Task: estimate the ML-DFT-r2SCAN result for Ho3NiAlS7 (space group P63).
Answer: largest phonon band gap 81 cm^-1

Task: estimate the ML-DFT-r2SCAN result for Ra2SiGeP4O16 (space group C2/m).
Answer: conduction-band polaron binding energy 179 meV

Task: estimate the ML-DFT-r2SCAN result for Y2RuSi2 (space group C2/m).
Answer: formation energy with SOC -0.9 eV atom⁻¹

Q: What does ML-DFT-r2SCAN give for CaAu4Zn9 (space group I4/mcm)?
A: The imaginary part of the interband dielectric function at 0.75 eV is 78.

Task: estimate the ML-r²SCAN shifted to the HSE06 gap result for K10Li6Th5Ag4O20 (space group P-1).
Answer: static refractive index n(0) 1.9

Q: What does ML-r²SCAN+U give for Mg4CoWO9 (space group R3)?
A: The hydrostatic pressure coefficient of the energy gap is -4 meV/GPa.

Q: What does ML-r²SCAN+U give for V3O4 (space group I212121)?
A: The saturation magnetisation μ_0M_s is 0.00 T.

Q: What does ML-r²SCAN+U give for YTcF5 (space group C2/m)?
A: The total magnetic moment per atom is 0.00 μB per atom.

Task: estimate the ML-DFT-r2SCAN result for ScTi12In3Ga4Ni (space group R3).
Answer: elastic modulus 146 GPa

Q: What does ML-DFT-r2SCAN give for Ti4Ta2Mo (space group P-1)?
A: The plasma frequency along the direction where it is highest is 4.1 eV.

Task: estimate the ML-r²SCAN shifted to the HSE06 gap result for TlBaLaSi3O9 (space group Cc).
Answer: ideal solar cell efficiency η (thickness L = 0.5 μm, direct absorption) 0 %

Task: estimate the ML-DFT-r2SCAN result for WCr4Ru (space group F-43m).
Answer: largest magnetic moment from the spin density integrated over an atomic sphere 0.4 Bohr magnetons